At the ML-HSE06+SOC level, AlAs0.5Sb0.5/In0.5Al0.5As0.3125Sb0.6875 on In0.125Al0.875Sb(001) shows an estimated first layer's gap of 1.0 eV.
At the ML-r2SCAN+rVV10 level, an In(101)/AgScO$_2$(01$\bar{1}$2) junction shows a shortest distance across of 2.2 Å.
According to ML-DFT-r2SCAN, MgGa$_5$ [Immm] has an interband ε2 (3 eV) of 6.4.
According to ML-DFT-r2SCAN, Zr$_5$Ti$_3$Cr$_{20}$Se$_2$ [P2$_1$/m] has a longitudinal sound speed of 5.2 km/s.
At the ML-DFT-r2SCAN level, Ag4Se3Si [Immm] shows an absorption of a small sphere in water (400 to 700 nm) of 11 μm²/μm³.
At the ML-r2SCAN and r2SCAN+rVV10 level, GeAs2S6 [R3] shows a birefringence of 0.65.
According to ML-r2SCAN with HSE06 band edges, the point defect Ni$_\text{In}$ in InAl$_3$P$_4$ [P$\bar{4}$3m] (at the allowed chemical potentials that minimize its formation energy) (remark: further charges may be stable) has a formation energy with Fermi level at valence band top (charge +2) of 2.2 eV.
According to ML-DFT-r2SCAN, Y5RhNi4 [P4/mmm] has an elastic constant (C44) of 35 GPa.
At the ML-DFT-r2SCAN level, Ni$_2$MnO$_4$ [C2/m] shows a vibrational free energy (200 K) of 64 meV/atom.
According to ML-DFT-r2SCAN, ScPd$_4$N [F$\bar{4}$3m] has a colour CIELAB (L*) of 77.
At the ML-DFT-r2SCAN level, La$_3$Co$_2$FeSn$_3$ [P$\bar{6}$2m] shows an interband ε2 (2 eV) of 21.
According to ML-r2SCAN+U shifted to the HSE06 gap, LiZnBiF6 [P-31c] has a refractive index at 589 nm (along c) of 1.6.
According to ML-r2SCAN+U shifted to the HSE06 gap, Tl2RaWF8 [P-1] has a birefringence at long wavelengths of 0.05.
According to ML-DFT-r2SCAN, Ba$_2$CaTi$_2$O$_7$ [P$\bar{4}$2$_1$m] has a size of hydrostatic d of 5.5 pC/N.
According to ML-DFT-r2SCAN, SrCuBeP$_2$ [C2/m] has a resistivity times mean free path along best axis of 20 ×10⁻¹⁶ Ω m².
According to ML-HSEsol, of the electrons alone, at long wavelengths, Na$_3$AlP$_2$ [Ibam] has a refractive index of 2.4.
At the ML-DFT-r2SCAN level, TiRh$_5$P [P4/mmm] shows an interband ε2 (0.5 eV) of 50.
According to ML-DFT-r2SCAN, Ho$_5$O$_7$ [C2/m] has an interband ε2 (3 eV) of 0.25.
At the ML-r2SCAN+rVV10 shifted to the HSE06 gap level, Ge$_{12}$H$_{16}$Cl$_4$O$_6$S [P2$_1$] shows an onset of direct absorption at 10 per μm of 4.3 eV.
At the ML-DFT-r2SCAN level, Hf$_3$Zr$_4$Cu$_8$W [P$\bar{4}$2$_1$c] shows an interband ε2 (2 eV) of 16.
According to ML-DFT-r2SCAN, Ra$_{12}$YbTi$_8$Pd$_6$O$_9$ [C2] has a reflectance (450 nm) of 35 %.
According to ML-DFT-r2SCAN, CaZn$_{12}$ [I4/mmm] has a cohesive energy of 1.7 eV/atom.
At the ML-r2SCAN+U level, Ho$_5$V$_2$O$_{12}$ [C2] (remark: 4f levels left out) shows an estimated least direct gap of 1.2 eV.
At the ML-DFT-r2SCAN level, Ti2Fe2Ir2BaIn [P-4m2] shows an elastic constant (C44) of 44 GPa.
At the ML-r2SCAN+U level, Tl3MoF7 [R3m] shows an electron mass (along c) of 0.7 m_e.
At the ML-DFT-r2SCAN level, Ca$_2$GaZn$_3$ [Cm] shows a longitudinal sound speed of 4.6 km/s.
At the ML-r2SCAN+U level, GeVO$_4$ [I$\bar{4}$] shows a largest spin moment within a sphere of 0.7 μB.
According to ML-DFT-r2SCAN, BaCa$_7$Zn$_5$ [Imm2] has an elastic constant (C66) of 16 GPa.
According to ML-DFT-r2SCAN, Sr$_6$HfO$_8$ [Fm$\bar{3}$m] (at a temperature of 300 K) has an isochoric heat capacity of 2.1 MJ/(m³ K).
According to ML-r2SCAN+rVV10, MnV$_2$O$_6$ [C2/m] has a density of 4.3 g/cm³.
At the ML-DFT-r2SCAN level, the (0001) surface of CaAg2(MnO3)2 [R-3] shows a filled surface states above valence top of 0.21 eV.
At the ML-DFT-r2SCAN level, Ba$_2$ScInO$_5$ [Cmc2$_1$] shows an estimated least direct gap slope with log volume of -2.1 eV.